Surrogate-model predictions

Task: estimate the ML-estimated r2SCAN+rVV10 result for trigonal Ho$_2$O$_2$Se(01$\bar{1}$1) on top of rhombohedral KBrO$_3$(11$\bar{2}$0).
Answer: work of separation 0.7 J/m^2

Task: estimate the ML-estimated r2SCAN+rVV10 result for orthorhombic CaSc$_2$O$_4$(001) on top of cubic BaS(100).
Answer: work of separation 0.7 J/m^2

Task: estimate the ML-estimated r2SCAN+rVV10 result for I4/mmm MoSi2(110) on Fm-3m TiN(100).
Answer: work of separation 1.8 J/m^2

Task: estimate the ML-estimated r2SCAN+rVV10 result for cubic SrMg(110) on top of hexagonal NdGa$_2$(10$\bar{1}$1).
Answer: work of separation 1.6 J/m^2

Q: What does ML-estimated r2SCAN+rVV10 give for cubic CoSi(100) on top of rutile IrO$_2$(110)?
A: The work of separation is 2.7 J/m^2.

Q: What does ML-estimated r2SCAN+rVV10 give for hexagonal NbN(10$\bar{1}$0) on top of orthorhombic GeAsSe(001) (remark: this method failed a lab check: work of separation)?
A: The work of separation is 0.3 J/m^2.

Task: estimate the ML-estimated r2SCAN+rVV10 result for P-3m1 Ni2In3(0001) on R-3m Sb2Te2Se(0001) (remark: this method failed a lab check: work of separation).
Answer: work of separation 0.6 J/m^2

Task: estimate the ML-estimated r2SCAN+rVV10 result for hexagonal SrPd$_5$(0001) on top of corundum-type Mg$_4$Nb$_2$O$_9$(0001) (remark: this method failed a lab check: work of separation).
Answer: work of separation 1.3 J/m^2

Q: What does ML-estimated r2SCAN+rVV10 give for R-3m RbYS2(10-14) on P-4m2 InGaAs2(100) [zincblende (110)]?
A: The work of separation is 0.5 J/m^2.

Q: What does ML-estimated r2SCAN+rVV10 give for ZrSiO$_4$(101) with a V(110) overlayer (remark: this method failed a lab check: a work of adhesion's change between two substrates)?
A: The work of separation is 2 J/m^2.

Q: What does ML-estimated r2SCAN+rVV10 give for Fm-3m Rh2P(100) on Fm-3m Rh(100)?
A: The work of separation is 5.5 J/m^2.

Task: estimate the ML-estimated r2SCAN+rVV10 result for fcc Cu(111) on top of hexagonal MnAs(10$\bar{1}$0).
Answer: work of separation 2 J/m^2

Q: What does ML-estimated r2SCAN+rVV10 give for C15 YPt$_2$(100) on top of rhombohedral Bi$_2$Te$_3$(0001) (remark: this method failed a lab check: work of separation)?
A: The work of separation is 1.7 J/m^2.

Task: estimate the ML-estimated r2SCAN+rVV10 result for cubic DyH$_2$(111) on top of bcc V(111).
Answer: work of separation 2.6 J/m^2

Q: What does ML-estimated r2SCAN+rVV10 give for bcc K(111) on top of B2 HoRh(111)?
A: The work of separation is 1.1 J/m^2.

Q: What does ML-estimated r2SCAN+rVV10 give for YVO$_4$(100) with a Ce(001) overlayer (remark: this method failed a lab check: a work of adhesion's change between two substrates)?
A: The work of separation is 1.8 J/m^2.

Q: What does ML-estimated r2SCAN+rVV10 give for cubic HfB$_{12}$(110) on top of Chevrel-phase Mo$_3$Te$_4$(10$\bar{1}$1)?
A: The work of separation is 1.5 J/m^2.

Q: What does ML-estimated r2SCAN+rVV10 give for cubic LaPt$_2$(110) on top of cubic GaN(110) (remark: this method failed a lab check: work of separation)?
A: The work of separation is 2.2 J/m^2.

Q: What does ML-estimated r2SCAN+rVV10 give for tetragonal PrOBr(001) on top of cubic Ge(110)?
A: The work of separation is 0.2 J/m^2.

Task: estimate the ML-estimated r2SCAN+rVV10 result for M-LiTa$_3$O$_8$(110) on top of rhombohedral CuAlO$_2$(01$\bar{1}$2).
Answer: work of separation 0.5 J/m^2

Task: estimate the ML-estimated r2SCAN+rVV10 result for cubic LaPb$_3$(110) on top of tetragonal Zr$_2$Si(211).
Answer: work of separation 2 J/m^2

Task: estimate the ML-estimated r2SCAN+rVV10 result for tetragonal NbP(101) on top of cubic BaS(100) (remark: this method failed a lab check: work of separation).
Answer: work of separation 0.9 J/m^2

Task: estimate the ML-estimated r2SCAN+rVV10 result for tetragonal CoSn$_2$(100) on top of cubic CoSi(111).
Answer: work of separation 2.6 J/m^2

Task: estimate the ML-estimated r2SCAN+rVV10 result for rhombohedral RbLaSe$_2$(0001) on top of monoclinic In$_2$Ge$_2$O$_7$(010).
Answer: work of separation 0.6 J/m^2

Task: estimate the ML-estimated r2SCAN+rVV10 result for rhombohedral CuInO$_2$(01$\bar{1}$2) on top of orthorhombic Pb$_3$O$_4$(110).
Answer: work of separation 1.2 J/m^2

Task: estimate the ML-estimated r2SCAN+rVV10 result for Pm-3m CsPbCl3(100) on Pm-3m TlCl(100).
Answer: work of separation 0.4 J/m^2

Q: What does ML-estimated r2SCAN+rVV10 give for Fm-3m RbBr(110) on Fm-3m CsF(110)?
A: The work of separation is 0.3 J/m^2.

Task: estimate the ML-estimated r2SCAN+rVV10 result for BaO-terminated BaTiO$_3$(001) with a Ce(001) overlayer (remark: this method failed a lab check: a work of adhesion's change between two substrates).
Answer: work of separation 1.1 J/m^2

Q: What does ML-estimated r2SCAN+rVV10 give for R-3m LiRhO2(0001) on R-3m MgAl2Se4(0001)?
A: The work of separation is 0.4 J/m^2.

Task: estimate the ML-estimated r2SCAN+rVV10 result for cubic RuAl(110) on top of monoclinic As$_2$Te$_3$(100) (remark: this method failed a lab check: work of separation).
Answer: work of separation 1 J/m^2

Task: estimate the ML-estimated r2SCAN+rVV10 result for cubic HfRu(110) on top of 1T-PtTe$_2$(0001).
Answer: work of separation 1.9 J/m^2

Q: What does ML-estimated r2SCAN+rVV10 give for La(001) on MgO(001) (rock salt structure) (remark: this method failed a lab check: a work of adhesion's change between two substrates)?
A: The work of separation is 0.5 J/m^2.